Estimates for ideal, clean interfaces

TiTc (110) deposited on ZnSe₂ (110); estimated r²SCAN+rVV10 (remark: this method failed a lab check: work of separation); interfacial work of separation 3.1 J m-2